Estimates, from a fitted model

Columns: ML-estimated zero-frequency dielectric constant; ML-estimated bulk modulus [GPa]; ML-estimated band-gap energy [electronvolts]; ML-estimated Young's modulus [GPa]
ZrCaSi3O9: 8.3 134 6.71 166
La2MnNiS6: 22.2 68 0.79 83
PbBr4 [I-43m]: 9.0 11.1 2.12 12.0
Li2MgO4Zr: 15.8 113 5.57 196
Co2.4Ni0.6V2O8: 9.7 123 1.93 138
O4P2Pb [P21/c]: 16.0 34.3 4.26 49.9
FeB3O6: 9.8 185 3.06 277
CaCu3Zr4O12: 45.4 190 2.10 234
ErInO3: 12.1 168 3.72 175
NaMn1.52Ni0.48O4: 10.5 92 1.29 111
In3LaO10Sr4: 19.8 110 3.92 124
AgTa0.12Nb0.88O3: 201 150 2.79 156
MgO8Sb2Zr: 14.6 183 4.15 246
CaSeO4·2H2O: 6.8 40.0 5.56 44.3
Ba5O15P3Sb: 11.2 73 4.95 92
MgSe3Zr [Pnma]: 25.3 58 1.61 75
CaF1.8Br0.2: 8.4 77 8.73 90
AuGaSe2: 13.1 57 1.15 52
AgPrSe2: 18.5 57 1.58 63
CaGe2H6O8: 7.4 57 5.48 65
CuO6Si2Tl2 [P21/c]: 8.8 56 2.57 69
Sr2CuGe2O7: 8.8 87 2.98 98
GaO3Sm: 19.6 185 4.94 232
Rb2RuBr6: 7.6 14.0 1.49 16.0
NiS4Sc2: 15.7 77 1.19 98
Br4I3PrSi: 6.7 13.8 2.93 16.4
CaF4Ni: 6.4 87 5.76 99
As2H6MnO6Ta2: 11.7 48.6 2.15 64
AlHfO16PV4: 10.1 66 2.91 89
GaMn2O5 [Pbam]: 14.4 157 1.71 189
La1.152B0.048Sr2.7RuO7.31: 22.3 121 1.52 135
B2Ca2S5: 8.9 41.8 3.48 53